Surrogate-model predictions for materials that may not exist (not first-principles results)

- tetragonal AcAg₂GaO₄ (#82), temperature: 300 K: ML-r2SCAN meta-GGA constant-volume heat capacity 2.3 MJ/(m³ K)
- tetragonal Ag₄Te₄Ti (#121), temperature: 300 K: ML-r2SCAN+rVV10 constant-volume heat capacity 1.4 MJ/(m³ K)
- orthorhombic AsS₆Y₃ (#36), temperature: 300 K: ML-r2SCAN+rVV10 constant-volume heat capacity 1.6 MJ/(m³ K)
- trigonal F₆InTl (#163), temperature: 300 K: ML-r2SCAN+U constant-volume heat capacity 2.4 MJ/(m³ K)
- monoclinic Ge₂O₆SrZn (#15), temperature: 300 K: ML-r2SCAN meta-GGA constant-volume heat capacity 2.5 MJ/(m³ K)
- triclinic Ga₂O₆TiZn (#1), temperature: 300 K: ML-r2SCAN meta-GGA constant-volume heat capacity 3.1 MJ/(m³ K)
- tetragonal CuLiO₂ (#87), temperature: 300 K: ML-r2SCAN+U constant-volume heat capacity 3.2 MJ/(m³ K)
- monoclinic NbO₄Sc (#13), temperature: 300 K: ML-r2SCAN meta-GGA constant-volume heat capacity 2.7 MJ/(m³ K)
- monoclinic Fe₃O₆Tm (#12), temperature: 300 K: ML-r2SCAN+U constant-volume heat capacity 2.7 MJ/(m³ K)
- trigonal La₆O₁₆PuRb₆Te (#156), temperature: 300 K: ML-r2SCAN+U constant-volume heat capacity 1.9 MJ/(m³ K)
- tetragonal Al₂BrO₄Pr (#123), temperature: 300 K: ML-r2SCAN meta-GGA constant-volume heat capacity 2.1 MJ/(m³ K)
- monoclinic Ag₂AlInSe₂Te₂ (#7), temperature: 300 K: ML-r2SCAN+rVV10 constant-volume heat capacity 1.4 MJ/(m³ K)
- trigonal AlInO₆Te (#163), temperature: 300 K: ML-r2SCAN meta-GGA constant-volume heat capacity 2.6 MJ/(m³ K)
- triclinic As₃Ca₃N₅O₁₁Pr₂ (#1), temperature: 300 K: ML-r2SCAN meta-GGA constant-volume heat capacity 2.2 MJ/(m³ K)
- orthorhombic BeS₂Zn (#33), temperature: 300 K: ML-r2SCAN meta-GGA constant-volume heat capacity 2.0 MJ/(m³ K)
- tetragonal CoO₄Sb₂ (#84), temperature: 300 K: ML-r2SCAN+U constant-volume heat capacity 2.1 MJ/(m³ K)
- trigonal O₆SrTeZr (#163), temperature: 300 K: ML-r2SCAN meta-GGA constant-volume heat capacity 2.1 MJ/(m³ K)
- orthorhombic Nb₂O₅ (#63), temperature: 300 K: ML-r2SCAN meta-GGA constant-volume heat capacity 2.1 MJ/(m³ K)
- tetragonal Cu₂MnSnTe₄ (#121), temperature: 300 K: ML-r2SCAN+rVV10 constant-volume heat capacity 1.4 MJ/(m³ K)
- Ag3TeP7 (P21/m), at 300 K: ML-r2SCAN meta-GGA constant-volume heat capacity 1.7 MJ/(m³ K)
- monoclinic PdS₈Sb₄ (#12), temperature: 300 K: ML-r2SCAN meta-GGA constant-volume heat capacity 1.6 MJ/(m³ K)
- orthorhombic Cl₄Gd₄O₇SSr₄ (#63), temperature: 300 K: ML-r2SCAN meta-GGA constant-volume heat capacity 1.8 MJ/(m³ K)
- M-NbNdO₄, temperature: 300 K: ML-r2SCAN meta-GGA constant-volume heat capacity 2.4 MJ/(m³ K)
- triclinic Ag₃Ca₆Rb₄S₁₈Sb₃ (#2), temperature: 300 K: ML-r2SCAN meta-GGA constant-volume heat capacity 1.5 MJ/(m³ K)
- orthorhombic AlSeTeZn (#24), temperature: 300 K: ML-r2SCAN meta-GGA constant-volume heat capacity 1.4 MJ/(m³ K)
- monoclinic AlO₈TaW₂ (#13), temperature: 300 K: ML-r2SCAN+U constant-volume heat capacity 2.8 MJ/(m³ K)
- LiBi5Se8 (F-43m), at 300 K: ML-r2SCAN+rVV10 constant-volume heat capacity 1.3 MJ/(m³ K)
- monoclinic Al₂Ca₄O₉V₂ (#6), temperature: 300 K: ML-r2SCAN+U constant-volume heat capacity 2.6 MJ/(m³ K)
- YCd2Cu3Ru3O14 (Cm), at 300 K: ML-r2SCAN meta-GGA constant-volume heat capacity 2.9 MJ/(m³ K)
- orthorhombic AsO₄Ti (#63), temperature: 300 K: ML-r2SCAN+U constant-volume heat capacity 2.4 MJ/(m³ K)
- triclinic Nb₂O₉Sr₄ (#1), temperature: 300 K: ML-r2SCAN meta-GGA constant-volume heat capacity 2.3 MJ/(m³ K)
- orthorhombic H₂LiPSe₄ (#33), temperature: 300 K: ML-r2SCAN meta-GGA constant-volume heat capacity 1.4 MJ/(m³ K)